| crystal | space group | system | theory | remark | trap level E_t − E_v (1+/0) [eV] |
|---|---|---|---|---|---|
| BaAg2MgV2O8 | P-3, trigonal | Y-for-Ba substitution | ML-r2SCAN with HSE06 band edges | further charges may be stable | 3.24 |
| Al2BiAs | P-4m2 | interstitial Bi | ML-HSE06 | further charges may be stable | 0.55 |